Surrogate-model predictions

Within estimated r2SCAN+rVV10, Mg(0001) on Mo5Si3(101) (W5Si3 structure) (remark: this method has passed no lab check, and failed one on pairs that react) is found to have a W_sep of 2.35 J m-2. Within estimated r2SCAN+rVV10, tetragonal BaHfN2(001)/monoclinic Al2O3(100) is found to have a W_sep of 0.71 J m-2. Pm-3m YbIn(110) on P-4m2 CdZnTe2(100) [zincblende (110)] was studied in estimated r2SCAN+rVV10 (remark: this method failed a lab check: work of separation), where its W_sep equals 1.25 J m-2. P21/c MoO2(010) on P4/mmm FePt(101) was studied in estimated r2SCAN+rVV10, where its W_sep equals 1.41 J m-2. Within estimated r2SCAN+rVV10, P21/m MoTe2(001) on Cmce Ga(111) is found to have a W_sep of 0.63 J m-2. Within estimated r2SCAN+rVV10, Mn5Si3-type Ti5Si3(10-10)/cubic Xe(110) (remark: this method failed a lab check: work of separation) is found to have a W_sep of 0.32 J m-2. cubic Cu3Au(110)/orthorhombic Bi2TeO6(010) was studied in estimated r2SCAN+rVV10 (remark: this method failed a lab check: work of separation), where its W_sep equals 1.62 J m-2. tetragonal NdOBr(001)/tetragonal BiOCl(001) was studied in estimated r2SCAN+rVV10, where its W_sep equals 0.46 J m-2. Within estimated r2SCAN+rVV10, P21/m ZrSe3(001) on P4/nmm WO3(001) is found to have a W_sep of 0.21 J m-2. Within estimated r2SCAN+rVV10, Pm-3m TmMg(100) on R-3m BaTiF6(10-10) (remark: this method failed a lab check: work of separation) is found to have a W_sep of 2.1 J m-2. Within estimated r2SCAN+rVV10, tetragonal Ti5Se4(100)/trigonal SnSe2(0001) (remark: this method failed a lab check: work of separation) is found to have a W_sep of 0.47 J m-2. CuAu(101)/SrMoO4(112) was studied in estimated r2SCAN+rVV10 (remark: this method failed a lab check: a work of adhesion's change between two substrates), where its W_sep equals 0.68 J m-2. Within estimated r2SCAN+rVV10, face-centered cubic Rh(110)/Cu3Au-type NbIr3(111) is found to have a W_sep of 4.77 J m-2. Within estimated r2SCAN+rVV10, I41/amd YSi2(103) on P-6m2 ZrTe(11-20) is found to have a W_sep of 1.58 J m-2. L12 TmIn3(100)/cubic HfN(100) was studied in estimated r2SCAN+rVV10, where its W_sep equals 2.27 J m-2. P3121 IrGe4(0001) on Pnma SrCaSn(100) was studied in estimated r2SCAN+rVV10 (remark: this method failed a lab check: work of separation), where its W_sep equals 1.66 J m-2.